Machine-learning estimates, not calculations

formula & method & remark & separation work [J/m^2] \\
\hline
CsCl-type LiTl(100)/orthorhombic AlInN$_2$(010) [wurtzite (10-10)] & ML-predicted r²SCAN+rVV10 & this method failed a lab check: work of separation & 1.93 \\
tetragonal TiAlN$_2$(110) [rock salt (100)]/Mn5Si3-type Y$_5$Si$_3$(10-10) & ML-predicted r²SCAN+rVV10 & - & 1.67 \\